Estimated by a model fitted to DFT

the Pt(111) [Fm-3m]/SiS2(100) [Ibam] interface was studied in surrogate r2SCAN+rVV10 (remark: this method failed a lab check: work of separation), where its work per unit area to separate the interface into two free surfaces equals 1.09 J/m^2.